Machine-learning estimates for materials that may not exist:

We ran ML-r2SCAN+rVV10 and HSE06 on K2PbI4 in Cmmm, orthorhombic and found that its low-frequency dielectric constant is 8.

We ran ML-DFT (r2SCAN) on a-As8Te35Se57 (at.%) (remark: a learned potential made the glass) and found that its zero-frequency dielectric constant is 20.

When Ta12Cu6Si9Ir4W3(101) surface in I4/mcm, tetragonal is calculated with ML-DFT (r2SCAN), the electron work function is 4.5 eV.

When the interface of K0.5Ag0.5TaO3 with potassium niobate on Sr0.5Pb0.5SnO3(001) is calculated with an ML model of a dielectric-dependent hybrid with spin–orbit coupling (remark: this method failed a lab check), the conduction band offset E_c(second layer) − E_c(first layer) is -0.7 eV.

We ran an ML model of the study of adsorption in HSE06 (starting from r2SCAN's structures) on ordered CaIn0.5Ga3.5(001) surface in P-4m2, tetragonal and found that its ΔE_H* (HSE06) is -0.3 eV.

When a-(HfO2)0.705(ZrO2)0.197(Al2O3)0.036(TiO2)0.062 is calculated with ML-r2SCAN with HSE06's shift (remark: a learned potential made the glass; this method failed a lab check), the predicted E_Tauc is 4.6 eV.

We ran ML-r2SCAN with HSE06 band edges on an yttrium dopant on a carbon site (Y_C) in Ba4C3O10 in Fmm2, orthorhombic (remark: further charges may be stable) and found that its acceptor level (0/−) above E_v is 1.9 eV.

When NbCrIr6(10-10) surface in P-6m2, hexagonal is calculated with ML-DFT (r2SCAN), the E_surf is 2.9 J m⁻².